an ML model of a dielectric-dependent hybrid + SOC gives β-Al1.5In0.5O3/β-AlIn0.5Ga0.5O3 on β-Al0.75In0.5Ga0.75O3(010) (remark: this method failed a lab check) a hole barrier from the first layer into the second of -0.2 eV.
ML-r2SCAN and r2SCAN+rVV10 gives GeSb2As2S7 (P3) an electronic permittivity of 7.9.
ML-r2SCAN with HSE06 band edges gives Zr on Sc's site in YScO3 (Ibca) (in the growth that favours it most) (remark: further charges may be stable) a formation energy with Fermi level in mid gap of -1.6 eV.
ML-r2SCAN gives the Fe impurity in Pd at T = 750 K a free energy of segregation to grain boundaries of -0.1 eV.
ML-r2SCAN gives ScB$_2$ in contact with Ga$_2$AsP (110) an interface energy of 0.9 J/m².
ML-r2SCAN+rVV10 predicts that cubic In$_8$As$_7$P(1 1 0) surface (F-43m, cubic) has a surface energy of 0.7 J/m².
ML-r2SCAN+rVV10 gives I4/mmm CsAuCl3(001) on Fm-3m NdTe(100) (remark: this method failed a lab check) a work of separation of 1.2 J/m².
ML-r2SCAN predicts that Ta$_{0.69}$Al$_{0.22}$Hf$_{0.09}$O$_{2.23}$ glass (remark: a learned potential made the glass) has a static dielectric constant of 15.
ML-r2SCAN gives orthorhombic intermetallic NbCoRhPt (Pmmm, orthorhombic) an energy of formation of -0.5 eV per atom.
ML-r2SCAN predicts that tetragonal yttrium copper silicide (YCu$_2$Si$_2$) (I4/mmm, tetragonal) has a plasma frequency of 5.0 eV.
ML-r2SCAN gives monoclinic Ni(BF$_4$)F (C2/c, monoclinic) an electronic permittivity by r2SCAN of 2.1.
ML-r2SCAN+rVV10 predicts that C14H14AgFN4O6 (C2/c) has a hole mass of 11 m_e.
ML-r2SCAN predicts that a neutral Se vacancy in PdSiSe3 (P4212) (Se-rich) has a defect formation energy of 2.3 eV.
ML-r2SCAN+rVV10 gives tetragonal Ta$_6$AsRh$_2$W (P4$_2$/mmc, tetragonal) a predicted band gap of 0.0 eV.
ML-r2SCAN+rVV10 predicts that C8H18Cl3O5Pr (P-1) has an energy of formation of -0.7 eV per atom.
ML-r2SCAN+rVV10 predicts that orthorhombic strontium tin nitride (SrSnN$_2$) (Pna2$_1$, orthorhombic) has a bulk modulus of 93 GPa.